ML-r2SCAN with HSE06 band edges predicts that Li vacancy in Li2Zr2Rh2TlSb (space group P-4m2) (in the growth that favours it most) (remark: further charges may be stable) has a formation energy at the VBM for charge state 0 of 0.77 eV.
ML-r2SCAN with HSE06 band edges predicts that Mg on Al's site in Al4C3 (space group R-3m) (in the growth that favours it most) (remark: further charges may be stable) has a formation energy at the VBM for charge state 0 of 1.31 eV.
ML-r2SCAN with HSE06 band edges gives a Cl vacancy in CaKCsI₂Cl₂ (space group Cmmm) (growth conditions giving the lowest defect formation energy) (remark: further charges may be stable) a formation energy at the VBM for charge state 0 of 0.97 eV.
ML-r2SCAN with HSE06 band edges predicts that F on the O site in W₃Sn₂O₈ (space group Fm-3m) (growth conditions giving the lowest defect formation energy) (remark: further charges may be stable) has a formation energy at the VBM for charge state 0 of 0.92 eV.
ML-r2SCAN+rVV10 with HSE06 band edges gives a native Te interstitial in ordered Cd₀.₂₅Zn₀.₇₅Te (space group P-43m) (growth conditions giving the lowest defect formation energy) (remark: further charges may be stable) a formation energy at the VBM for charge state 0 of 2.30 eV.
ML-r2SCAN with HSE06 band edges predicts that N on the Se site in HgCu₂GeSeS₃ (space group Cm) (growth conditions giving the lowest defect formation energy) (remark: further charges may be stable) has a formation energy at the VBM for charge state 0 of 3.30 eV.
ML-r2SCAN with HSE06 band edges predicts that a S antisite on the Nb site in Nb₄HfS₈ (space group P6₃/mmc) (growth conditions giving the lowest defect formation energy) (remark: further charges may be stable) has a formation energy at the VBM for charge state 0 of 3.07 eV.
ML-r2SCAN+rVV10 with HSE06 band edges predicts that Sr on the Rb site in KRbSe (space group P4/nmm) (growth conditions giving the lowest defect formation energy) (remark: further charges may be stable) has a formation energy at the VBM for charge state 0 of 1.03 eV.